Machine-learning estimates, not calculations

surrogate r2SCAN+rVV10 predicts that titanium digermanide (111) on top of SrN<sub>6</sub> (011) (remark: this method failed a lab check: work of separation) has an interfacial work of separation of 0.44 J/m². surrogate r2SCAN+rVV10 gives hafnium diboride (10-11) on top of KErTe<sub>2</sub> (10-14) (remark: this method failed a lab check: work of separation) an interfacial work of separation of 1.17 J/m². surrogate r2SCAN+rVV10 gives trimolybdenum silicide (100) on top of tetragonal molybdenum dioxide (001) an interfacial work of separation of 3.39 J/m². surrogate r2SCAN+rVV10 predicts that tetragonal yttrium disilicide (101) on top of zirconium disilicide (010) has an interfacial work of separation of 2.69 J/m². surrogate r2SCAN+rVV10 predicts that Fd-3m MgCu2(111) on F-43m InAs(111)A (remark: this method failed a lab check: work of separation) has an interfacial work of separation of 1.74 J/m². surrogate r2SCAN+rVV10 gives lithium (110) on top of lead (100) an interfacial work of separation of 1.19 J/m². surrogate r2SCAN+rVV10 predicts that yttrium tetraboride (100) on top of Ir<sub>3</sub>Si (110) has an interfacial work of separation of 4.15 J/m². surrogate r2SCAN+rVV10 gives rhodium (110) on top of nickel fluoride (110) (remark: this method failed a lab check: work of separation) an interfacial work of separation of 0.93 J/m².